crystal & symmetry & case & method & remark & result \\
\hline
cubic KPtSb (potassium platinum antimonide) & No. 198 & (110) surface & an ML model of the study of adsorption in HSE06+D4 (starting from r2SCAN's structures) & - & CO adsorption energy (HSE06+D4) -1.48 eV \\
tetragonal HfScTi2Ag6Pb & No. 107 & (114) surface & ML-LDA & - & WF 4.43 eV \\
tetragonal V-Ga-Al compound V4GaAl & No. 99 & (110) surface & ML-r2SCAN & - & surface energy γ 2.09 J m-2 \\
IrF3(10-11)/SrO2(001) interface & - & - & ML-r2SCAN+rVV10 with HSE06 band edges & - & valence band discontinuity ΔE_v (positive if higher in the film) 0.79 eV \\
monoclinic CsGe4O3N2H4Cl & No. 14 & - & ML-r2SCAN & - & modulus of rigidity (G) 9.8 GPa \\
BaFeSbF & P4/nmm & - & ML-r2SCAN & without LO-TO splitting & ω_max(Γ) 250 cm-1 \\
tetragonal Ca-Mn-Pd-Ga compound Ca2MnPd3Ga4 & No. 115 & - & ML-r2SCAN & - & plasma frequency ω_p 4.00 eV \\
monoclinic CsHgNiCl6 (cesium mercury nickel chloride) & No. 5 & - & ML-r2SCAN+U+rVV10 & - & electron effective mass 14.1 m₀ \\